Every entry in this file is a machine-learned estimate of what the listed functional would return, not a calculated or measured result. Some random noise has been added.

ML-predicted r2SCAN+rVV10 predicts the relaxed separation work (lower of the values for leaving the impurity on the film or on the substrate) for the Rh(001)/orthorhombic perovskite-structured CaTiO3(100) boundary decorated with hydrogen impurities at 1.2e15 cm⁻² (remark: this method failed a lab check: a work of adhesion's change between two substrates) to be about 0.72 J m⁻².
Modelling C on Si's site next to interstitial vanadium in diamond cubic Si (Fd-3m) with ML-predicted HSE06, one finds that the binding energy (positive if they attract) (between neutral defects) is 0.3 eV.
The entry for the hafnium-aluminum pair (Hf_i–Al_i) in Si records the ML-predicted HSE06 binding energy (positive if they attract) (between neutral defects) as about 1.3 eV.
The ML-predicted HSE06 data give the E_bind (> 0 is attractive) for neutral defects for a pair made of a Sb-on-Ga substitution and a Cr interstitial in CuAu-I ordered In0.5Ga0.5As (ordered alloy) as 0.9 eV.
In this work, the minimum segregation energy (interface minus semiconductor interior, at the most favourable site) for substitutional silicon at the interface that Ge(110) forms with VSi2 (remark: an idealized interface) at the ML-predicted r2SCAN level is -0.3 eV.
The entry for Bi on Ge's site next to interstitial N in zinc-blende SiGe (F-43m, an ordered alloy) records the ML-predicted HSE06 binding energy (positive if they attract) (between neutral defects) as 0.9 eV.
For the pair binding energy (energy released on pairing) for neutral pair from neutral constituents of the (S_i + P_Si) complex in diamond cubic Si, ML-predicted HSE06 yields 0.4 eV.
In ML-predicted HSE06, the Eb (positive means attraction) for neutral pair from neutral constituents associated with P_Ge–Alᵢ in α-Ge is 1.11 eV.
In the case of diamond cubic Si (Fd-3m) containing a single manganese interstitial attached to the vacancy-dopant cluster Te4V, the interstitial detachment energy (cost of moving the added interstitial far from the cluster, all species neutral) from ML-predicted HSE06 is 0.6 eV.
The relaxed film-substrate work of separation that ML-predicted r2SCAN assigns to the Cu(111)-on-HfO2(111) (baddeleyite type) interface carrying a sheet density of 8.2e14 silicon atoms per cm² (remark: not checked against measurements) is 0.6 J m⁻².
The ML-predicted HSE06 binding energy for 1L-MoSe2 with an added palladium atom on top of the layer sitting right next to an added tantalum atom on top of the layer (remark: all defects neutral) is about 1.9 eV.
In ML-predicted HSE06, the interstitial trapping energy associated with chromium at an interstitial site added to a single MgV defect in diamond-cubic Ge (Fd-3m) (remark: all defects neutral) is 2.4 eV.
At the ML-predicted r2SCAN level, the segregation energy per dopant atom for Pd2As on Si(001) with zirconium at an interstitial site at the interface (remark: an idealized interface) is -2.6 eV.
For antimony on a host lattice site at the interface of Si(110) with an overlayer of Al (remark: an idealized interface), the dopant segregation energy (best interface site relative to the semiconductor interior, negative if the interface is preferred) expected from ML-predicted r2SCAN is -0.89 eV.
